Estimates, from a fitted model

Columns: ML-estimated index of refraction; ML-estimated volume per atom [Å³]; ML-estimated formation enthalpy [eV/at.]; ML-estimated thermal conductivity [W/(m K)]; ML-estimated Debye characteristic temperature [kelvins]
Mn2Mg3SrSi3S12: 2.2 21 -1.31 1.3 334
Pbam AlNdSiO5: 1.8 11.2 -3.54 3.6 591
CdSe6Sr2Te: 3.1 28 -1.02 0.55 200
Al2Nd2Rb2Te7: 2.6 36 -1.23 0.64 149
TiLaSbO6: 2.1 13.4 -2.87 3.7 437
Ni2O5S: 1.8 10.9 -1.45 5.3 507
TlInFeClO7: 1.9 15.3 -0.97 1.8 239
Fm-3m Pb0.621Cd0.075Zn0.225Sr0.079F2: 1.7 14.8 -2.54 0.72 243